Q: What does ML-r2SCAN with HSE06 band edges give for an Y$_{3}$Si$_{5}$/3C-SiC(001) stack (remark: this method failed a lab check)?
A: The n-type Schottky barrier height is 0.2 eV.

Q: What does ML-r2SCAN+rVV10 give for BL BaCNSBr(H$_{2}$O) (remark: this method failed a lab check)?
A: The work of adhesion (W$_{ad}$) is 0.51 J/m².

Q: What does ML-r²SCAN give for the Co(Ge) alloy at 550 K?
A: The grain boundary segregation free energy is -0.3 eV.

Q: What does ML-r²SCAN give for Sc2AlSnPd6 (Cmcm)?
A: The elastic shear modulus is 39 GPa.

Q: What does ML-r²SCAN give for MgBe2O3 (Imm2)?
A: The average linear thermal expansivity at T = 300 K is 5 ppm/°C.

Task: estimate the ML-r²SCAN result for yttrium bismuth palladium oxide (Y$_{6}$Bi$_{17}$PdO$_{36}$) (P1).
Answer: electronic dielectric constant 5.4

Task: estimate the ML-HSE result for Pr on Cd's site in Cd3BeTe4 (I-42m) (remark: further charges may be stable; 4f levels left out).
Answer: (+/0) charge transition level above the VBM 1.9 eV

Q: What does ML-HSE06 + SOC give for In0.875Ga0.125As0.375P0.625/In0.625Ga0.375As on InP(001) (remark: this method failed a lab check)?
A: The ΔE$_{c}$ (second layer relative to the first layer) is -0.2 eV.

Task: estimate the ML-r2SCAN+rVV10 with HSE06 band edges result for Fm-3m CaTe(100) on R-3c FeBO3(0001).
Answer: ΔE$_{v}$ (film relative to the substrate) 2.8 eV

Task: estimate the ML-r2SCAN+rVV10 result for the (20$\bar{1}$) face of barium magnesium antimonide (Ba$_{3}$Mg$_{2}$Sb$_{4}$) (C2/m).
Answer: work function 2.7 eV

Task: estimate the ML-r²SCAN result for melt-quenched amorphous boron-nitrogen (29 at.% B and 71 at.% N) (remark: a learned potential made the glass).
Answer: formation energy per atom -0.7 eV per atom

Q: What does ML-r2SCAN+rVV10 with HSE06 band edges give for tetragonal MoSi$_{2}$(001) on cubic KTaO$_{3}$(110) (remark: this method failed a lab check)?
A: The n-type Schottky barrier height is -0.2 eV.